- CsCaSb in No. 129: ML-r2SCAN+rVV10 effective mass (holes) 2.73 m_0
- I4/mcm CuAl2(110) on P63/mmc BaAgSb(0001): ML-r2SCAN+rVV10 with HSE06 band edges (remark: this method failed a lab check) Schottky barrier to the conduction band 0.77 eV